Estimates for ideal, clean interfaces

surrogate r2SCAN+rVV10 run on Pm-3m ThTe(100) on P-43n Ag3PO4(100) (remark: this method failed a lab check: work of separation) finished: work of separation = 3.77 J m-2
surrogate r2SCAN+rVV10 run on orthorhombic IrSi(010)/orthorhombic CoAsS(120) stack (remark: this method failed a lab check: work of separation) finished: work of separation = 2 J m-2
surrogate r2SCAN+rVV10 run on tetragonal Ba3SiO5(110)/monoclinic YTaO4(001) stack finished: work of separation = 1.86 J m-2
surrogate r2SCAN+rVV10 run on tetragonal NbAs(001)/cubic YPt2(100) stack finished: work of separation = 3.63 J m-2
surrogate r2SCAN+rVV10 run on cubic Na(100)/tetragonal PdS(001) stack (remark: this method failed a lab check: work of separation) finished: work of separation = 1.53 J m-2
surrogate r2SCAN+rVV10 run on orthorhombic WTe2(001)/hexagonal NbSi2(10-10) stack finished: work of separation = 1.28 J m-2
surrogate r2SCAN+rVV10 run on P3221 SiO2(10-11) on R-3m KLaO2(10-14) finished: work of separation = 2.01 J m-2
surrogate r2SCAN+rVV10 run on cubic Rb2TeCl6(110)/tetragonal CuGaS2(110) stack finished: work of separation = 0.35 J m-2
surrogate r2SCAN+rVV10 run on orthorhombic AuSn4(001)/hexagonal Pt2B(10-10) stack finished: work of separation = 1.88 J m-2
surrogate r2SCAN+rVV10 run on cubic NaCl(100)/monoclinic BiSe2(100) stack finished: work of separation = 0.25 J m-2
surrogate r2SCAN+rVV10 run on cubic AuZn(111)/cubic FeS2(100) stack (remark: this method failed a lab check: work of separation) finished: work of separation = 1.19 J m-2
surrogate r2SCAN+rVV10 run on Y(0001) on Ta-ended TaN(10−12) (tungsten carbide structure) (remark: this method has passed no lab check, and failed one on pairs that react) finished: work of separation = 2.81 J m-2
surrogate r2SCAN+rVV10 run on rhombohedral AgScO2(01-12)/orthorhombic SrIn2O4(001) stack finished: work of separation = 1.25 J m-2
surrogate r2SCAN+rVV10 run on hexagonal TiB2(10-11)/orthorhombic TlF(100) stack (remark: this method failed a lab check: work of separation) finished: work of separation = 0.59 J m-2
surrogate r2SCAN+rVV10 run on Pm-3m TmAu(110) on P63/mmc NiAs(10-11) finished: work of separation = 2.8 J m-2
surrogate r2SCAN+rVV10 run on trigonal AgScSe2(0001)/cubic Li2Te(111) stack finished: work of separation = 0.88 J m-2
surrogate r2SCAN+rVV10 run on Mg(0001)/ZnWO4(010) interface (remark: this method failed a lab check: a work of adhesion's change between two substrates) finished: work of separation = 1.09 J m-2
surrogate r2SCAN+rVV10 run on hexagonal BaAl2O4(0001)/cubic SrO(100) stack finished: work of separation = 1.53 J m-2
surrogate r2SCAN+rVV10 run on hexagonal ZrTe(11-20)/cubic V3Si(111) stack finished: work of separation = 2.76 J m-2
surrogate r2SCAN+rVV10 run on tetragonal NaMgAs(101)/tetragonal BaZrN2(001) stack finished: work of separation = 1.48 J m-2
surrogate r2SCAN+rVV10 run on orthorhombic P(010)/cubic Si(110) stack finished: work of separation = 0.85 J m-2
surrogate r2SCAN+rVV10 run on cubic LaH2(110)/tetragonal Y2BiO2(101) stack finished: work of separation = 1.42 J m-2
surrogate r2SCAN+rVV10 run on R-3m GeSb2Te4(0001) on P-3m1 Hf2N2S(0001) finished: work of separation = 0.31 J m-2
surrogate r2SCAN+rVV10 run on cubic Pd(111)/hexagonal TaSi2(0001) stack finished: work of separation = 5.06 J m-2